# Machine-learning estimates for materials that may not exist (not first-principles results)

ML-r2SCAN+rVV10 predicts that the (10-1) surface of monoclinic TiS<sub>4</sub> (C2/c) (from the bulk band edges) has an ionization potential of 5.2 eV.